Crystal & Space group & System & Theory & Site-exchange energy for two neighboring atoms [eV] \\
\hline
Pb3MgS4 & I-43m & Pb and Mg on each other's sites, charge: 0 & ML-r2SCAN & 0.05 \\